Estimates from a network trained on simulations (not calculations)

When melt-quenched amorphous La35.7Zr10.7O11.3N42.4 is calculated with ML-r²SCAN with HSE06's shift (remark: a learned potential made the glass; this method failed a lab check), the estimated Tauc gap energy ET is 2.6 eV.

When LaGa3O6 (space group Fdd2) is calculated with ML-HSE06 hybrid DFT, the estimated energy gap is 4.6 eV.

When Mn2AuZn (space group P4/mmm) is calculated with ML-r2SCAN meta-GGA, the formation enthalpy is -0.2 eV atom⁻¹.

When K2RbI3 (11-1) (space group P-1) is calculated with ML-r2SCAN meta-GGA, the ΔE_H* (r2SCAN) is 1.8 eV.